Machine-learning estimates, not calculations

When interstitially diffusing S in the 0 charge state in ZnSe (F-43m) (zinc-blende) is calculated with ML-predicted HSE06, the kinetic barrier to long-range diffusion is 0.76 eV.

We ran surrogate r2SCAN on Ta_Si with a neighbouring V_Si, q = +4 in SiC (F-43m) (3C) and found that its hopping barrier for long-range diffusion is 5.02 eV.

We ran ML-r2SCAN on Ar on interstitial sites with charge 0 in cuprite Cu2O and found that its rate-limiting migration barrier is 0.38 eV.

When Ag_int in charge state 0 in germanium is calculated with ML-predicted r2SCAN, the migration barrier is 0.25 eV.

We ran ML-DFT-r2SCAN on vanadium interstitial migration in zinc-blende CdTe (charge state +2) and found that its migration barrier is 0.98 eV.

We ran estimated r2SCAN on O migration by the interstitial mechanism in C (Fd-3m) (diamond-cubic, charge +2) and found that its energy barrier for diffusion (excluding formation) is 3.97 eV.

We ran ML-estimated r2SCAN on carbon migration by the interstitial mechanism in AlN (P63mc) (wurtzite, charge +4) and found that its diffusion barrier is 1.92 eV.

When diffusing Cr interstitials with charge 0 in zinc-blende ZnTe is calculated with surrogate r2SCAN, the hopping barrier for long-range diffusion is 0.64 eV.

When mobile interstitial W, q = +6 in Al2O3 (C2/m) (θ-phase) is calculated with ML-predicted HSE06, the migration barrier is 2.61 eV.

When Lu_i in the +3 charge state in HfO2 (Pca21) (polar orthorhombic) is calculated with estimated r2SCAN, the migration barrier is 2.47 eV.

When Y substituting Ti and migrating via a Ti vacancy in charge state -5 in TiO2 (rutile) is calculated with ML-predicted r2SCAN, the migration barrier is 1.99 eV.

We ran estimated HSE06 on gold migration by the interstitial mechanism in YOF (R-3m) (rhombohedral, charge +3) and found that its hopping barrier for long-range diffusion is 2.09 eV.

When Ti-site Cl with an adjacent Ti vacancy in TiSi2 (Fddd) (C54) is calculated with surrogate r2SCAN, the migration barrier is 4.05 eV.

When interstitially diffusing As, q = -1 in WSe2 (bulk 2H) is calculated with surrogate r2SCAN, the diffusion barrier is 1.12 eV.

We ran surrogate HSE06 on As_P–V_P pair with charge +1 in GaP (F-43m) (zinc-blende) and found that its energy barrier for diffusion (excluding formation) is 3.02 eV.

When Zn_N–V_N pair in TaN (WC-type) is calculated with ML-estimated r2SCAN, the kinetic barrier to long-range diffusion is 4.69 eV.